Predictions of a model fitted to DFT.

When RbZnGaAs2 (Cm) is calculated with ML-r2SCAN+rVV10, the estimated least direct gap is 0.50 eV. When MgHf2 (Cm) is calculated with ML-r²SCAN, the hydrostatic bulk modulus is 80 GPa.